Surrogate-model predictions

1. bixbyite In2O3 in Ia-3, Se on O's site next to interstitial H: surrogate DFT-HSE06 (remark: shallow levels aren't counted) (3+/+) defect level above the top of the valence band 1.02 eV